Estimated by a model fitted to DFT

aluminum(III) oxide (Al<sub>2</sub>O<sub>3</sub>) (C2/m, No. 12), vacancy-assisted diffusion of substitutional Cd on Al sites, θ-phase, q=-4
functional: surrogate HSE
migration barrier: 2.44 eV

SiC (P63mc), Cl migration by the vacancy mechanism, 4H, on C's site, paired with a vacancy of C, charge 0
functional: ML-r²SCAN
migration barrier: 3.38 eV